Estimates from a network trained on simulations for known or invented materials (not first-principles results)

With ML-r2SCAN+rVV10, we obtain for amorphous Si₃₀.₃Mg₁₁.₂O₃₂.₂N₂₆.₃ (remark: a learned potential made the glass) a modulus of elasticity of 149 GPa.
Calculations on amorphous Ga₂₂.₅Li₁₃.₉Ca₁₁.₅O₅₂.₂ with ML-r2SCAN+rVV10 (remark: a learned potential made the glass) yield a modulus of elasticity of 84 GPa.
With ML-r2SCAN meta-GGA, we obtain for amorphous iron-silicon-boron (71 at.% Fe, 18 at.% Si and 11 at.% B) (remark: a learned potential made the glass; the modulus is about 15% above a fully relaxed glass's) a modulus of elasticity of 167 GPa.
Calculations on amorphous Mo63B27Nb10 oxide with ML-r2SCAN+rVV10 (remark: a learned potential made the glass) yield a modulus of elasticity of 41.0 GPa.